Values estimated by a neural network for possibly hypothetical materials (not calculations).

When Mg2Zn2NiO5 [Cm] is calculated with ML-r²SCAN+U (remark: without LO-TO splitting), the top zone-centre optical mode is 590 cm⁻¹.

We ran ML-r²SCAN+U on Sr$_{2}$WO$_{5}$ (strontium tungsten oxide) [P-1] (remark: without LO-TO splitting) and found that its top zone-centre optical mode is 894 cm⁻¹.

When Ba2Si [Pnma] is calculated with ML-r²SCAN (remark: without LO-TO splitting), the top zone-centre optical mode is 199 cm⁻¹.

When Cs$_{3}$OCl [Pnma] is calculated with ML-r²SCAN+rVV10 (remark: without LO-TO splitting), the top zone-centre optical mode is 290 cm⁻¹.

When Al$_{2}$Cu$_{2}$SbS$_{3}$ [C2/m] is calculated with ML-r²SCANh (remark: without LO-TO splitting), the top zone-centre optical mode is 479 cm⁻¹.

When NiAs$_{8}$Pb$_{3}$O$_{24}$ [Pbcn] is calculated with ML-r²SCAN+U (remark: without LO-TO splitting), the top zone-centre optical mode is 956 cm⁻¹.

When Li3BiO3 [P-31m] is calculated with ML-r²SCAN (remark: without LO-TO splitting), the top zone-centre optical mode is 666 cm⁻¹.

We ran ML-r²SCAN on Be$_{3}$SrRbKF$_{10}$ [P1] (remark: without LO-TO splitting) and found that its top zone-centre optical mode is 928 cm⁻¹.

When Mg$_{2}$NiTa$_{2}$O$_{8}$ (magnesium nickel tantalum oxide) [C2/m] is calculated with ML-r²SCAN (remark: without LO-TO splitting), the top zone-centre optical mode is 839 cm⁻¹.

When NaLa$_{5}$Ti$_{5}$O$_{18}$ (sodium lanthanum titanium oxide) [R3] is calculated with ML-PBEsol (remark: without LO-TO splitting), the top zone-centre optical mode is 796 cm⁻¹.

We ran ML-r²SCAN on Zr$_{3}$Si$_{2}$Au$_{2}$S$_{4}$ [R-3] (remark: without LO-TO splitting) and found that its top zone-centre optical mode is 417 cm⁻¹.

When LaFeO$_{3}$ (lanthanum iron oxide) [Pnma] is calculated with ML-r²SCAN+U (remark: without LO-TO splitting), the top zone-centre optical mode is 663 cm⁻¹.

We ran ML-r²SCAN+rVV10 on SrDyAuSe$_{3}$ (strontium dysprosium gold selenide) [Pnma] (remark: without LO-TO splitting) and found that its top zone-centre optical mode is 194 cm⁻¹.

We ran ML-r²SCAN on the La-Mg-In compound LaMg$_{2}$In [P4/mmm] (remark: without LO-TO splitting) and found that its top zone-centre optical mode is 208 cm⁻¹.

When V$_{4}$CoC (vanadium cobalt carbide) [P4/mcc] is calculated with ML-r²SCAN (remark: without LO-TO splitting), the top zone-centre optical mode is 661 cm⁻¹.

We ran ML-r²SCAN on Ca2HfTiN4 [P4mm] (remark: without LO-TO splitting) and found that its top zone-centre optical mode is 814 cm⁻¹.